Calculated results with some random noise added

[approximate HSE06] β-Ga2O3, defect pair of a Be atom occupying a Ga lattice site and a Mg atom occupying a Ga lattice site (Be_Ga–Mg_Ga): binding energy Eb for (Be_Ga-Mg_Ga) (q = 0) from Be_Ga (q = 0) + Mg_Ga (q = 0) (energy cost of separating the pair) = 0.25 eV
[approximate HSE06] monoclinic HfO2 in P21/c, Lu on Hf's site next to Zr on Hf's site: binding energy Eb for (Lu_Hf-Zr_Hf) (q = +1) from Lu_Hf (q = +1) + Zr_Hf (q = 0) (energy cost of separating the pair) = -0.15 eV
[approximate HSE06] HfZrO4 in Pc, N on O's site next to Sc on Hf's site, an ordered alloy (remark: the host may rearrange around N_O–Sc_Hf(+4)): charge-state transition level (+4/+3) under the CBM = 4.38 eV
[approximate HSE06] 2H-AlN, defect pair of a S atom occupying a N lattice site and a Si atom occupying an Al lattice site (S_N–Si_Al): binding energy Eb for (S_N-Si_Al) (q = +1) from S_N (q = 0) + Si_Al (q = +1) (energy cost of separating the pair) = 0.32 eV
[approximate HSE06] monoclinic ZrO2 in No. 14, defect pair of a Ga atom occupying a Zr lattice site and a Ta atom occupying a Zr lattice site (Ga_Zr–Ta_Zr): binding energy Eb for neutral defects (energy cost of separating the pair) = 3.95 eV